1. KH(100) on top of Te(101̄0): ML-r²SCAN+rVV10 (remark: this method failed a lab check) W_sep 0.29 J m⁻²
2. Cu₂In₁₈Sn₄Sr₃Zn₉ in No. 166: ML-r2SCAN meta-GGA ħω_p 4.20 eV